| compound | symmetry | system | theory | remark | result |
|---|---|---|---|---|---|
| Zn0.5Cd0.5S/ZnS0.375Se0.625 on AlAs0.25P0.75(001) | - | - | ML-HSE06 + spin-orbit coupling | this method failed a lab check | valence-band edge of Zn₀.₅Cd₀.₅S above that of ZnS₀.₃₇₅Se₀.₆₂₅ -0.46 eV |
| Eu2Zn3In3NO9 | P42/mcm | - | ML-r2SCANh | - | static dielectric constant 15.3 |
| K₃AuS₂(101̄1) surface | R3̄c | - | ML-r2SCAN+rVV10 | - | E_vac − E_VBM 3.15 eV |
| Pt₄Cu₃ | P6₃/mmc | - | ML-DFT (r2SCAN) | - | bulk resistivity at room temperature 8.6 μΩ-cm |
| In₀.₃₁₂₅Al₀.₆₈₇₅As₀.₁₈₇₅P₀.₈₁₂₅/Si₁₋ₓGeₓ (x = 0.5) interface, coherently strained to (110)-oriented In₀.₁₈₇₅Al₀.₂₅Ga₀.₅₆₂₅As | - | - | ML-HSE06 + spin-orbit coupling | this method failed a lab check | conduction-band edge of Si₀.₅Ge₀.₅ above that of In₀.₃₁₂₅Al₀.₆₈₇₅As₀.₁₈₇₅P₀.₈₁₂₅ -0.32 eV |
| crystalline HfNbC₂ on top of Al₂O₃ | - | - | ML-DFT (r2SCAN) | a learned potential made the glass; this method failed a lab check | effective metal work function 3.87 eV |
| ZnₓCd₁₋ₓSe (x = 0.375)/GaAs₁₋ₓSbₓ (x = 0.75) interface, coherently strained to (001)-oriented InP | - | - | ML-HSE06 + spin-orbit coupling | this method failed a lab check | conduction-band edge of GaAs₀.₂₅Sb₀.₇₅ above that of Zn₀.₃₇₅Cd₀.₆₂₅Se 0.47 eV |
| Mg₃Si₂Cu₃ | Pmmm | - | ML-DFT (r2SCAN) | - | estimated band gap 0.00 eV |
| InₓAl₁₋ₓAs (x = 0.0625)/In₀.₃₇₅Ga₀.₆₂₅As₀.₅₆₂₅P₀.₄₃₇₅ interface, coherently strained to (001)-oriented GaAs | - | - | ML-HSE06 + spin-orbit coupling | this method failed a lab check | valence-band edge of In₀.₀₆₂₅Al₀.₉₃₇₅As above that of In₀.₃₇₅Ga₀.₆₂₅As₀.₅₆₂₅P₀.₄₃₇₅ -0.38 eV |
| Cs2Ge2Te5 | C2/c | - | ML-r2SCAN+rVV10 | - | electron band mass 0.76 m_0 |
| ML MoS₂/ZrSiSe interface | - | - | ML-r2SCAN+rVV10 | - | work of separation without relaxation 0.29 J/m2 |
| stibiocolumbite (NbSbO₄) | - | Cr substituting for Nb (CrNb) | ML-hybrid DFT (HSE06) | further charges may be stable | charge-state transition level (0/-) referenced to the VBM 1.08 eV |
| Mn₂Be₉Zn₃S₁₄ | P4̄3m | - | ML-hybrid DFT (HSE06) | - | high-frequency dielectric constant ε∞ 4.99 |
| Sr₄Nb₂O₉ | P6₃/m | - | ML-r2SCANh | - | static dielectric constant 14.8 |
| CaSeF₅ | C2/c | - | ML-DFT (r2SCAN) | - | electron band mass 4.1 m_0 |
| Cs₆Li₅AlAs₂Te₂S₂ | Pccm | - | ML-r2SCAN+rVV10 | - | bulk modulus 21.8 GPa |
| Al₃Sc(111)–BaO(001) interface | - | - | ML-r2SCAN+rVV10 | this method failed a lab check | work of separation 0.98 J/m2 |
| BaTeRuO₆ | P4mm | - | ML-hybrid DFT (HSE06) | - | high-frequency dielectric constant ε∞ 4.26 |
| melt-quenched amorphous (Y₂O₃)₀.₂₂₇(SiO₂)₀.₄₄₂(GeO₂)₀.₃₃₁ | - | - | ML-DFT (r2SCAN) | a learned potential made the glass | static relative permittivity εr 9.8 |
| melt-quenched amorphous B₂O₃–Al₂O₃ (92 mol% B₂O₃, 8 mol% Al₂O₃) | - | - | ML-r2SCAN+rVV10 | a learned potential made the glass | formation energy E_f -2.60 eV per atom |
| Ag₅Er₄Si₄O₁₆F | I4̄ | - | ML-DFT (r2SCAN) | - | effective hole mass 9.5 m_0 |
| C₁₁H₁₄N₂O₄ | P2₁ | C diffusing interstitially, ion charge: 1, path: the easiest | ML-HSE06 on a learned potential's paths | - | migration barrier Em 0.79 eV |
| Li16Hg5Te8 | P4/mmm | (001) surface | ML-r2SCAN+rVV10 | - | γ_surf 0.28 J/m2 |
| InP/In₀.₁₈₇₅Al₀.₈₁₂₅As₀.₈₁₂₅Sb₀.₁₈₇₅ interface, coherently strained to (001)-oriented InP | - | - | ML-HSE06 + spin-orbit coupling | this method failed a lab check | valence-band edge of InP above that of In₀.₁₈₇₅Al₀.₈₁₂₅As₀.₈₁₂₅Sb₀.₁₈₇₅ -0.29 eV |
| Nd₂Tl₅CuAg₄Te₈ | Imma | - | ML-r2SCAN+rVV10 | - | direction-averaged coefficient of linear thermal expansion (CLTE) at 300 K 20.1 ×10⁻⁶ K⁻¹ |
| stack of two GaGeAs monolayers | - | - | ML-r2SCAN+rVV10 | this method failed a lab check | work of separation 0.328 J/m2 |
| CaSiO₂S | Pmc2₁ | - | ML-DFT (r2SCAN) | - | effective hole mass 2.19 m_0 |
| U₁₀Bi₂Sb₃Te₅ | Cmme | - | ML-r2SCAN+rVV10 | - | formation energy -0.79 eV per atom |
| LaHf4N3 | P63/mmc | - | ML-r2SCAN+rVV10 | - | modulus of rigidity 108 GPa |
| Pd(111)–polar orthorhombic hafnia-type HfO₂(210) interface | - | - | ML-r2SCAN+rVV10 with HSE06 band edges | - | n-type Schottky barrier 3.38 eV |
| CuAu(101)–CeO₂(111) interface | - | - | ML-r2SCAN+rVV10 with HSE06 band edges | - | n-type Schottky barrier 0.86 eV |
| Mg3ZnTe4 | I-4m2 | - | ML-r2SCAN+rVV10 | - | formation energy -0.88 eV per atom |